A fitted model's guesses for real and hypothetical materials (not simulated directly):

When Hf2Pd/3C-SiC(110) is calculated with ML-r2SCAN with HSE06 band edges (remark: this method failed a lab check), the n-type Schottky barrier is 0.36 eV. When MgEr/H-terminated diamond(100) is calculated with ML-r2SCAN with HSE06 band edges (remark: this method failed a lab check; 4f levels left out), the n-type Schottky barrier is 4.47 eV. When ZrNi on ZnO(10-10) is calculated with ML-r2SCAN with HSE06 band edges (remark: this method failed a lab check), the n-type Schottky barrier is -0.28 eV. We ran ML-r2SCAN with HSE06 band edges on CuAl2/3C-SiC(110) (remark: this method failed a lab check) and found that its n-type Schottky barrier is 0.74 eV. When LaSe/Si(110), with interfacial In is calculated with ML-r2SCAN with HSE06 band edges (remark: this method failed a lab check), the n-type Schottky barrier is 0.68 eV. We ran ML-r2SCAN with HSE06 band edges on ZrGa2 on GaN(10-10) (remark: this method failed a lab check) and found that its n-type Schottky barrier is 0.71 eV. We ran ML-r2SCAN with HSE06 band edges on TaB/3C-SiC(110) (remark: this method failed a lab check) and found that its n-type Schottky barrier is 0.62 eV. We ran ML-r2SCAN with HSE06 band edges on Ti2Cu3/Si(110) (remark: this method failed a lab check) and found that its n-type Schottky barrier is 0.37 eV. When HfAl3/AlN(0001) is calculated with ML-r2SCAN with HSE06 band edges (remark: this method failed a lab check), the n-type Schottky barrier is 2.61 eV. We ran ML-r2SCAN with HSE06 band edges on Pd3P/In2AsP(110) (remark: this method failed a lab check) and found that its n-type Schottky barrier is 0.00 eV. We ran ML-r2SCAN with HSE06 band edges on TiC/H-terminated diamond(111) (remark: this method failed a lab check) and found that its n-type Schottky barrier is 4.85 eV. When YCu2/BAs(110) is calculated with ML-r2SCAN with HSE06 band edges (remark: this method failed a lab check), the n-type Schottky barrier is 1.47 eV.